Surrogate-model predictions

monoclinic ZrO2, In-on-Zr substitution in the first coordination shell of a single Sr atom replacing Zr by estimated HSE06 (remark: shallow levels aren't counted) => distance of the -1/-3 level below the conduction band 3.46 eV
bixbyite In2O3 in Ia-3, F on O's site next to S on O's site by surrogate HSE06 (remark: shallow levels aren't counted) => CBM-referenced depth of ε(+5/+3) 2.07 eV
zinc-blende BN, extra, interstitial Na atom beside Hf on the B site by estimated HSE06 (remark: shallow levels aren't counted) => transition level below conduction band (+2/+1) 1.96 eV
cubic Sc2O3, complex of substitutional S on the O sublattice and a Zr_Sc substitution by ML-HSE06 (remark: shallow levels aren't counted) => E_C − ε(+3/+1) 4.04 eV
monoclinic HfO2 in P21/c, complex of a Cu interstitial and a Na interstitial by ML-predicted HSE06 (remark: shallow levels aren't counted) => distance of the 0/-1 level below the conduction band 0.03 eV
cubic ZnS, Y_Zn-Na_i complex by ML-estimated HSE06 (remark: shallow levels aren't counted) => depth of the +2/0 level below the CBM 0.66 eV
diamond-cubic Ge in Fd-3m, Zn replacing a Ge atom paired with an O_i interstitial by ML-predicted HSE06 (remark: shallow levels aren't counted) => energy of the 0/-1 transition below the conduction band bottom 0.67 eV
wurtzite AlN, Mn at a site normally held by Al paired with the S-on-N substitution at nearest-neighbour distance by ML-estimated HSE06 (remark: shallow levels aren't counted) => transition level below conduction band (+1/0) 3.81 eV
zinc-blende InP, Ga occupying one P site with interstitial Li as its nearest neighbour by ML-predicted HSE06 (remark: shallow levels aren't counted) => ε(+1/0) measured down from the conduction band edge 0.8 eV
4H-SiC, nearest-neighbor pair of an extra, interstitial Be atom and a Se_Si substitution by ML-estimated HSE06 (remark: shallow levels aren't counted) => energy of the +2/+1 transition below the conduction band bottom 1.29 eV